TiNb14Sn intermetallic (P4/mmm) was studied in ML-r2SCAN meta-GGA, where its lowest plasmon excitation energy equals 16.4 eV.
Within ML-r2SCAN meta-GGA, platinum tin boride (Pt7Sn2B2) (Cmmm) is found to have a ρ0λ along the best axis of 16.7 ×10⁻¹⁶ Ω m².
NaMn2(PS4)2 (P-1) was studied in ML-r2SCAN+U, where its energy of the lowest non-ferromagnetic order relative to the ferromagnetic state equals -11 meV per magnetic atom.
Hf2Ti6VSn3Ir2 (P-62c) was studied in ML-r2SCAN meta-GGA, where its volume per atom equals 17.9 Å³/atom.
Within ML-r2SCAN+rVV10 shifted to the HSE06 gap, potassium lanthanum silver sulfide (KLa2AgS4) (Cmcm) is found to have a refractive-index anisotropy at 589 nm of 0.102.
Within ML-r2SCAN+rVV10, Nd7B8C8TeSeS3 (Aea2) is found to have a color coordinate L* of 60.1.
Within ML-r2SCAN+rVV10 shifted to the HSE06 gap, Ge14H10Ag2N2O9 (C2/c) is found to have a maximum theoretical PV efficiency for a 0.5-micrometer-thick absorber (direct absorption only) of 3.4 %.
Within ML-r2SCAN meta-GGA, Sc5Au4Ag intermetallic (P4/mmm) is found to have a real part of the dielectric function at 633 nm of -2.8.
Within ML-r2SCAN meta-GGA, NaBa4Y2B8O18ICl2 (P4_2nm) is found to have a predicted min. direct gap of 4.45 eV.
Within ML-r2SCAN meta-GGA, Nb2Ir (Fmmm) is found to have a minimum plasma frequency of 4.41 eV.
cubic HoTe(100) on tetragonal CaO2(001) was studied in ML-r2SCAN+rVV10 with HSE06 band edges (remark: this method failed a lab check; 4f levels left out), where its Schottky barrier to the valence band equals 2.71 eV.
Within ML-r2SCAN meta-GGA, barium cadmium vanadium oxide (BaCdV2O7) (P2_1/c) is found to have a wavenumber of the highest-lying longitudinal polar phonon of 976 cm-1.
Cs2TaBr4F2 (C2/m) was studied in ML-r2SCAN+rVV10, where its single-crystal elastic constant C66 equals 7.1 GPa.
Within ML-r2SCAN meta-GGA, Ca7Nd2Rh7NCl38 (I-4) is found to have a modulus of elasticity in tension of 27.5 GPa.
MnCd4OsRh2 (C2) was studied in ML-r2SCAN meta-GGA, where its maximum on-site magnetic moment equals 4.0 μ_B.
La2CSeO8 (P1) was studied in ML-r2SCAN + SOC, where its SOC-induced valence-band spin splitting equals 1.98 meV.